Estimated by a model fitted to DFT

Formula	Method	Remark	Work of separation W_sep [J m-2]
K2SnCl6 (110) with a CaAg (111) overlayer	ML-predicted r2SCAN+rVV10	this method failed a lab check: work of separation	1.48
Rh (001) deposited on GaN (11−20)	ML-predicted r2SCAN+rVV10	this method failed its lab check	2.62
ScNiBi (110) with a Pt (110) overlayer	ML-predicted r2SCAN+rVV10	this method failed a lab check: work of separation	3.53
Pnma NiGe(101) on F-43m AlAs(111)B	ML-predicted r2SCAN+rVV10	this method failed a lab check: work of separation	1.76
Ti3Al (10-10) with a TiSi2 (010) (Fddd) overlayer	ML-predicted r2SCAN+rVV10	-	3.76
La (111) deposited on TiO2-ended BaTiO3 (001)	ML-predicted r2SCAN+rVV10	this method failed a lab check: a work of adhesion's change between two substrates	2.88
Ga2AsP (100) [zincblende (110)] with a CdP2 (100) overlayer	ML-predicted r2SCAN+rVV10	-	1.05
SrTiO3 (100) with an YGe3 (010) overlayer	ML-predicted r2SCAN+rVV10	this method failed a lab check: work of separation	3.23
PrH2 (111) with a TbZn (111) overlayer	ML-predicted r2SCAN+rVV10	-	1.86
V3Sn (110) with a Li (110) overlayer	ML-predicted r2SCAN+rVV10	-	2.14
Nb5Si3 (100) with a PdHg (101) overlayer	ML-predicted r2SCAN+rVV10	-	2.94
Fe (110) with a LaSe (100) overlayer	ML-predicted r2SCAN+rVV10	-	1.68
F-43m BeSe(111)A on R-3m BaTiF6(11-20)	ML-predicted r2SCAN+rVV10	-	0.59
R-3m PtCoO2(0001) on Fm-3m HfO2(111)	ML-predicted r2SCAN+rVV10	this method failed a lab check: work of separation	2.36
Pd20Te7 (01-12) with a Mn3Ga (001) overlayer	ML-predicted r2SCAN+rVV10	-	3.29
P4/mbm V3B2(100) on C2/m CoGe(100)	ML-predicted r2SCAN+rVV10	-	4.42
Ba3As2O8 (0001) with a GaAsO4 (0001) overlayer	ML-predicted r2SCAN+rVV10	-	1.21
Pd3Te2 (010) with a CuAl2 (101) overlayer	ML-predicted r2SCAN+rVV10	-	2.5
Au (110) with a ZrMo2 (110) overlayer	ML-predicted r2SCAN+rVV10	-	3.82
ScS (100) with a Nb2Se3 (10-1) overlayer	ML-predicted r2SCAN+rVV10	-	0.73
I41md NbAs(101) on R-3m Sr2NI(0001)	ML-predicted r2SCAN+rVV10	this method failed a lab check: work of separation	0.37
YSb (100) with a Ga (001) overlayer	ML-predicted r2SCAN+rVV10	-	0.96
P-3m1 SrMg2Sb2(10-11) on P63mc InN(10-10)	ML-predicted r2SCAN+rVV10	-	1.24
PtSi (101) with a Cr3C2 (001) overlayer	ML-predicted r2SCAN+rVV10	-	3.62
Pb(111) on LaPO4(001) (monazite structure)	ML-predicted r2SCAN+rVV10	this method failed a lab check: a work of adhesion's change between two substrates	0.4
P63/mmc Cd(10-10) on Cmcm BaPd(010)	ML-predicted r2SCAN+rVV10	-	1.32
Fm-3m Co2FeAl(111) on P63/mmc Hf2S(0001)	ML-predicted r2SCAN+rVV10	-	4.58
CaBr2 (010) with a BP (110) overlayer	ML-predicted r2SCAN+rVV10	-	0.53
hexagonal Si3N4 (0001) with a Na2O (111) overlayer	ML-predicted r2SCAN+rVV10	-	3.08
Ca4Bi2O (001) with an Ir (110) overlayer	ML-predicted r2SCAN+rVV10	this method failed a lab check: work of separation	2.15
BaSiF6 (11-20) with a Th2N2Te (101) overlayer	ML-predicted r2SCAN+rVV10	-	0.56
Be (10-10) with a FeAl3Si2 (001) overlayer	ML-predicted r2SCAN+rVV10	-	2.47